Estimates for ideal, clean interfaces

{"formula": "hcp Os(0001) on rhombohedral AlF3(10-14)", "xc": "ML-estimated r2SCAN+rVV10", "remark": "this method failed a lab check: work of separation", "ideal work of separation [J m⁻²]": 0.62}
{"formula": "β′-NbRu(101) on trigonal SiTe2(10-10)", "xc": "ML-estimated r2SCAN+rVV10", "ideal work of separation [J m⁻²]": 2.46}
{"formula": "Ia-3 Sc2O3(110) on P-3m1 SnSe2(0001)", "xc": "ML-estimated r2SCAN+rVV10", "ideal work of separation [J m⁻²]": 0.46}
{"formula": "cubic La2O3(110) on cubic Si(110)", "xc": "ML-estimated r2SCAN+rVV10", "ideal work of separation [J m⁻²]": 1.91}
{"formula": "antiperovskite Ti3AlN(110) on hexagonal PtSn(10-11)", "xc": "ML-estimated r2SCAN+rVV10", "ideal work of separation [J m⁻²]": 4.41}
{"formula": "rhombohedral Y2C(0001) on trigonal Ta2C(01-11)", "xc": "ML-estimated r2SCAN+rVV10", "ideal work of separation [J m⁻²]": 2.63}
{"formula": "tetragonal Ti5Te4(110) on stannite Cu2CdGeTe4(110)", "xc": "ML-estimated r2SCAN+rVV10", "remark": "this method failed a lab check: work of separation", "ideal work of separation [J m⁻²]": 0.81}
{"formula": "CrB-type TaB(010) on orthorhombic YSi(010)", "xc": "ML-estimated r2SCAN+rVV10", "ideal work of separation [J m⁻²]": 2.85}
{"formula": "fcc Pt(110) on bcc Cr(110)", "xc": "ML-estimated r2SCAN+rVV10", "ideal work of separation [J m⁻²]": 5.24}
{"formula": "R-3m PtCoO2(11-20) on Fm-3m LiH(100)", "xc": "ML-estimated r2SCAN+rVV10", "remark": "this method failed a lab check: work of separation", "ideal work of separation [J m⁻²]": 1.87}
{"formula": "cubic ZrN(100) on hexagonal Sr(0001)", "xc": "ML-estimated r2SCAN+rVV10", "ideal work of separation [J m⁻²]": 1.01}
{"formula": "Pnnm Zr2Se(010) on P63/mmc PdTe(0001)", "xc": "ML-estimated r2SCAN+rVV10", "ideal work of separation [J m⁻²]": 2.92}
{"formula": "orthorhombic Fe3Al2Si4(001) on hexagonal Ti2InN(0001)", "xc": "ML-estimated r2SCAN+rVV10", "ideal work of separation [J m⁻²]": 4.31}
{"formula": "P42/mnm ZnSb2O6(100) on I41/amd ZrSiO4(110)", "xc": "ML-estimated r2SCAN+rVV10", "ideal work of separation [J m⁻²]": 1.81}
{"formula": "hexagonal LaGa2(10-11) on orthorhombic BaZnF4(010)", "xc": "ML-estimated r2SCAN+rVV10", "remark": "this method failed a lab check: work of separation", "ideal work of separation [J m⁻²]": 0.68}
{"formula": "orthorhombic BaPd(111) on rhombohedral PdCoO2(01-12)", "xc": "ML-estimated r2SCAN+rVV10", "ideal work of separation [J m⁻²]": 1.67}
{"formula": "hexagonal Hf(0001) on hexagonal CdS(0001)A", "xc": "ML-estimated r2SCAN+rVV10", "remark": "this method failed a lab check: work of separation", "ideal work of separation [J m⁻²]": 2.84}
{"formula": "Mo(110)–MgWO4(−111) (wolframite structure) interface", "xc": "ML-estimated r2SCAN+rVV10", "remark": "this method failed a lab check: a work of adhesion's change between two substrates", "ideal work of separation [J m⁻²]": 1.77}
{"formula": "cubic Ni3Ge(110) on cubic Lu2Ti2O7(110)", "xc": "ML-estimated r2SCAN+rVV10", "remark": "this method failed a lab check: work of separation", "ideal work of separation [J m⁻²]": 1.67}
{"formula": "L12 VRh3(100) on cubic LaNi2(100)", "xc": "ML-estimated r2SCAN+rVV10", "ideal work of separation [J m⁻²]": 4.16}
{"formula": "tetragonal TiSb2(101) on rhombohedral NaTmS2(10-14)", "xc": "ML-estimated r2SCAN+rVV10", "remark": "this method failed a lab check: work of separation", "ideal work of separation [J m⁻²]": 0.68}
{"formula": "Ba(110) on LiYF4(101) (scheelite structure)", "xc": "ML-estimated r2SCAN+rVV10", "remark": "this method failed a lab check: a work of adhesion's change between two substrates", "ideal work of separation [J m⁻²]": 0.52}
{"formula": "hexagonal SrP(10-10) on cubic AgBr(100)", "xc": "ML-estimated r2SCAN+rVV10", "ideal work of separation [J m⁻²]": 1.42}
{"formula": "Fm-3m Pb(111) on R-3m KErS2(10-11)", "xc": "ML-estimated r2SCAN+rVV10", "remark": "this method failed a lab check: work of separation", "ideal work of separation [J m⁻²]": 0.44}
{"formula": "tetragonal Ti4O5(101) on hexagonal Ti(0001)", "xc": "ML-estimated r2SCAN+rVV10", "ideal work of separation [J m⁻²]": 4}
{"formula": "cubic ScSb(100) on 1T-PdTe2(0001)", "xc": "ML-estimated r2SCAN+rVV10", "ideal work of separation [J m⁻²]": 0.62}
{"formula": "orthorhombic SrRuO3(100) on monoclinic LaNbO4(010)", "xc": "ML-estimated r2SCAN+rVV10", "remark": "this method failed a lab check: work of separation", "ideal work of separation [J m⁻²]": 1.35}
{"formula": "K(110)–N-terminated Ti3AlN(111) (antiperovskite structure) interface", "xc": "ML-estimated r2SCAN+rVV10", "remark": "this method has passed no lab check, and failed one on pairs that react", "ideal work of separation [J m⁻²]": 1.08}
{"formula": "bcc Nb(100) on trigonal Pr2O2S(01-11)", "xc": "ML-estimated r2SCAN+rVV10", "remark": "this method failed a lab check: work of separation", "ideal work of separation [J m⁻²]": 1.67}
{"formula": "B2 VTc(110) on cubic HoTe(100)", "xc": "ML-estimated r2SCAN+rVV10", "ideal work of separation [J m⁻²]": 2.36}
{"formula": "cubic BaSnO3(100) on orthorhombic KAuO2(010)", "xc": "ML-estimated r2SCAN+rVV10", "ideal work of separation [J m⁻²]": 0.66}
{"formula": "orthorhombic P2O5(100) on cubic RbBr(100)", "xc": "ML-estimated r2SCAN+rVV10", "ideal work of separation [J m⁻²]": 0.16}